Properties predicted by machine learning (not calculations).

Formula; Space group; Method; Imaginary dielectric function ε2 (interband only) at 1.5 eV
Co5Au; Cmmm; ML-DFT (r2SCAN); 24.4
Ca3In2Rh; C2/c; ML-DFT (r2SCAN); 18.5